Surrogate-model predictions (not calculations):

Calculations on BeNiAl4O8 [Cmc21] with ML-r²SCAN+U yield a shear elastic modulus of 135 GPa.

Calculations on Ca23HfW7PoO48 [P-1] with ML-r²SCAN yield a shear elastic modulus of 69 GPa.

Calculations on Fe8Te3As3PSe9 [P-6m2] with ML-r²SCAN yield a shear elastic modulus of 31.6 GPa.

Calculations on F12La2SeTeTl2 [#163] with ML-r²SCAN+U yield a shear elastic modulus of 11.5 GPa.

With ML-r²SCAN, we obtain for Cl10Cu3K4 [#139] a shear elastic modulus of 13.7 GPa.

With ML-r²SCAN+rVV10, we obtain for H5O10P3 [#2] a shear elastic modulus of 15.5 GPa.

With ML-r²SCAN, we obtain for As3BiGe2Pt6 [#8] a shear elastic modulus of 40.9 GPa.

With ML-r²SCAN+U, we obtain for Cu2GaO4Rh [#164] a shear elastic modulus of 55 GPa.